Output of a DFT surrogate for real and hypothetical materials (not first-principles results):

Calculations on Li₃Mg₂Nb₃Si₅C [P3̄m1, No. 164] with ML-DFT (r2SCAN) yield a bulk elastic modulus of 107 GPa.
With ML-DFT (r2SCAN), we obtain for AgPd₃O₆ (silver palladium oxide) [Cmmm, No. 65] a bulk elastic modulus of 194 GPa.
Calculations on the Zn-Al compound Zn₇Al [P6̄m2, No. 187] with ML-DFT (r2SCAN) yield a bulk elastic modulus of 86 GPa.
Calculations on the Y-Ru-Zn compound Y₂RuZn [Fm3̄m, No. 225] with ML-r2SCAN+rVV10 yield a bulk elastic modulus of 96 GPa.
Calculations on TcSeO₆F [P2₁/c, No. 14] with ML-r2SCAN+rVV10 yield a bulk elastic modulus of 21 GPa.
Calculations on CaTiPd2Bi2 [I-42d] with ML-DFT (r2SCAN) yield a bulk elastic modulus of 84 GPa.
Calculations on Mn₆Mo₃Ir₃Pd₂Rh [I4̄m2, No. 119] with ML-DFT (r2SCAN) yield a bulk elastic modulus of 188 GPa.
With ML-r2SCAN+rVV10, we obtain for Sr₂SnO₂S₂ [C2/m, No. 12] a bulk elastic modulus of 65 GPa.
Calculations on PSbS₅ [P3c1, No. 158] with ML-r2SCAN+U yield a bulk elastic modulus of 15 GPa.
Calculations on Lu5Y5Ni4Pt4Cu2Sn2Bi4Sb4 [I-4] with ML-DFT (r2SCAN) yield a bulk elastic modulus of 96 GPa.
Calculations on Hf₃Sc₂Zn₃Ru₂Pt₁₂ [P3̄m1, No. 164] with ML-DFT (r2SCAN) yield a bulk elastic modulus of 212 GPa.
With ML-DFT (r2SCAN), we obtain for Sc₄GeSiSe₂ [P2/m, No. 10] a bulk elastic modulus of 81 GPa.
With ML-r2SCAN+U, we obtain for Mn₃MoTe₆ (manganese molybdenum telluride) [P2₁/m, No. 11] a bulk elastic modulus of 36 GPa.
Calculations on BaMgIBrF₁₀ [P2, No. 3] with ML-DFT (r2SCAN) yield a bulk elastic modulus of 31 GPa.
With ML-DFT (r2SCAN), we obtain for Ba₃PO₂C₂H [C2/c, No. 15] a bulk elastic modulus of 50 GPa.
With ML-DFT-PBEsol, we obtain for Y₆AsN₂S₂ [C2/m, No. 12] a bulk elastic modulus of 100 GPa.